According to ML-DFT-r2SCAN, melt-quenched amorphous (SiO2)0.675(La2O3)0.179(Sc2O3)0.146 (remark: a learned potential made the glass) has an estimated band gap including tail states of 4.5 eV.

At the ML-DFT-r2SCAN level, Ga2Ti2Ca(101) surface [No. 129] shows an E_vac − E_F of 3.3 eV.

At the ML-r2SCAN+rVV10 with HSE06 band edges level, S vacancy in K2CaSnS4 [I-42m] (in the growth that favours it most) (remark: further charges may be stable) shows a defect formation energy at mid-gap of 1.2 eV.

At the ML-DFT-r2SCAN level, Pt3Zn4Al2Y6 [No. 166] shows a bulk modulus of 89 GPa.

According to ML-r2SCAN with HSE06 band edges, TiB2 deposited on GaN(10-10) (remark: this method failed a lab check) has an n-SBH of 0.8 eV.

According to ML-DFT-r2SCAN, BiAsO4 (bismuth(III) arsenate) [No. 152] (remark: without LO-TO splitting) has a highest phonon wavenumber at q = 0 (without LO–TO splitting) of 860 cm^-1.

According to ML-DFT-HSE06, LiSr2B5O10 [R3m] has an estimated bandgap of 6.6 eV.

According to an ML model of a learned potential, melt-quenched amorphous Ga6Ge8As21S65 (at.%) has a volumetric mass density of 2.8 g/cc.

According to ML-r2SCAN+D4, In3S4 [No. 12] has an estimated bandgap of 0.7 eV.

According to ML-r2SCAN+rVV10 with HSE06 band edges, the Fm-3m CaS(100)/F-43m ErNiSb(110) interface (remark: 4f levels left out) has a barrier height for holes going from CaS to ErNiSb of -2.6 eV.

At the ML-DFT-r2SCAN level, AgBe2GaSe4 [I-42m] shows a κ_L (avg., isotopically pure, 300 K, r2SCAN-BTE) of 6 W m-1 K-1.

At the ML-DFT-r2SCAN level, the a-SiO2/a-HfO2 interface with Mo–Ta oxide interlayer (cation ratio 75:25) (remark: a learned potential made the glass; this method failed a lab check; the HfO2 is largely crystalline) shows a V_t shift of -0.27 V.